crystal, functional, remark, estimated Eg (Tauc) [eV]
amorphous Ga75Se21Hf4 oxynitride with 39% N, ML-r2SCAN with HSE06's shift, a learned potential made the glass; this method failed a lab check, 3.19
non-crystalline B0.95Mg0.05Ox, ML-r2SCAN with HSE06's shift, a learned potential made the glass; this method failed a lab check, 7.86
amorphous Hf92Ba8 oxide, ML-r2SCAN with HSE06's shift, a learned potential made the glass; this method failed a lab check, 5.50
non-crystalline Hf0.56Si0.35Al0.09Ox, ML-r2SCAN with HSE06's shift, a learned potential made the glass; this method failed a lab check, 5.85
non-crystalline As0.49Se0.29Ge0.22, ML-r2SCAN with HSE06's shift, a learned potential made the glass; this method failed a lab check, 0.98
non-crystalline S0.52P0.38Si0.1, ML-r2SCAN with HSE06's shift, a learned potential made the glass; this method failed a lab check, 2.46
non-crystalline Se0.82Sb0.18, ML-r2SCAN with HSE06's shift, a learned potential made the glass; this method failed a lab check, 1.24
non-crystalline magnesium silicon oxynitride (Mg0.56Si0.44O0.562N0.585), ML-r2SCAN with HSE06's shift, a learned potential made the glass; this method failed a lab check, 4.34
non-crystalline S0.53Ga0.28Ag0.19, ML-r2SCAN with HSE06's shift, a learned potential made the glass; this method failed a lab check, 2.04
non-crystalline Hf0.88Al0.08Ge0.04Ox, ML-r2SCAN with HSE06's shift, a learned potential made the glass; this method failed a lab check, 5.46
non-crystalline silicon calcium oxynitride (Si0.58Ca0.42O0.962N0.412), ML-r2SCAN with HSE06's shift, a learned potential made the glass; this method failed a lab check, 5.22
amorphous Hf56Ba40Sr4 oxynitride with 85% N, ML-r2SCAN with HSE06's shift, a learned potential made the glass; this method failed a lab check, 2.74
non-crystalline silicon lanthanum boron oxynitride (Si0.78La0.14B0.08O0.868N0.682), ML-r2SCAN with HSE06's shift, a learned potential made the glass; this method failed a lab check, 4.96
non-crystalline Al0.56Mg0.28Si0.16Ox, ML-r2SCAN with HSE06's shift, a learned potential made the glass; this method failed a lab check, 5.42
amorphous Sn49Si23Zr18In10 oxide, ML-r2SCAN with HSE06's shift, a learned potential made the glass; this method failed a lab check, 3.45
non-crystalline Lu0.42Al0.4Ti0.12Ge0.06Ox, ML-r2SCAN with HSE06's shift, a learned potential made the glass; this method failed a lab check, 4.52
non-crystalline B0.77Hf0.23Ox, ML-r2SCAN with HSE06's shift, a learned potential made the glass; this method failed a lab check, 6.45
non-crystalline Sr0.79B0.16P0.05Ox, ML-r2SCAN with HSE06's shift, a learned potential made the glass; this method failed a lab check, 4.34
amorphous Al52Zr21Ba16B11 oxynitride with 77% N, ML-r2SCAN with HSE06's shift, a learned potential made the glass; this method failed a lab check, 3.24
amorphous Al88W12 oxide, ML-r2SCAN with HSE06's shift, a learned potential made the glass; this method failed a lab check, 4.40
non-crystalline Nb0.43Hf0.27B0.16Ti0.14Ox, ML-r2SCAN with HSE06's shift, a learned potential made the glass; this method failed a lab check, 4.26
non-crystalline Si0.57La0.35Ge0.08Ox, ML-r2SCAN with HSE06's shift, a learned potential made the glass; this method failed a lab check, 6.36
amorphous Sb28Ge27Si6S39, ML-r2SCAN with HSE06's shift, a learned potential made the glass; this method failed a lab check, 0.65
amorphous Ge31As23Se46, ML-r2SCAN with HSE06's shift, a learned potential made the glass; this method failed a lab check, 1.14
non-crystalline Te0.54Se0.26Sb0.2, ML-r2SCAN with HSE06's shift, a learned potential made the glass; this method failed a lab check, 0.65
amorphous Ca57Co43 oxide, ML-r2SCAN with HSE06's shift, a learned potential made the glass; this method failed a lab check, 3.92
amorphous Nb65La35 oxide, ML-r2SCAN with HSE06's shift, a learned potential made the glass; this method failed a lab check, 4.47
non-crystalline Mg0.65P0.23W0.12Ox, ML-r2SCAN with HSE06's shift, a learned potential made the glass; this method failed a lab check, 4.77
amorphous Hf48Cu39Y13 oxide, ML-r2SCAN with HSE06's shift, a learned potential made the glass; this method failed a lab check, 4.14
non-crystalline Ta0.83Zr0.17Ox, ML-r2SCAN with HSE06's shift, a learned potential made the glass; this method failed a lab check, 4.69
amorphous Si20Te75Se5, ML-r2SCAN with HSE06's shift, a learned potential made the glass; this method failed a lab check, 0.84
non-crystalline Se0.47Te0.46Al0.07, ML-r2SCAN with HSE06's shift, a learned potential made the glass; this method failed a lab check, 0.73